Estimates from a network trained on simulations for real and hypothetical materials (not simulated directly):

formula; theory; remark; result
amorphous Ge–As–Te–S (10 at.% Ge, 17 at.% As, 51 at.% Te and 22 at.% S); ML-r2SCAN+D3; a learned potential made the glass; formation energy 0.01 eV/atom
VTi in contact with amorphous HfO₂; ML-DFT-r2SCAN; a learned potential made the glass; unrelaxed work of separation 4.03 J/m²